# Neural-network predictions for materials that may not exist (not calculations)

CuK₂AsBr₆ (Fm3̄m, No. 225) was studied in ML-r²SCAN+rVV10, where its m_h* (DOS) equals 1.40 m_e.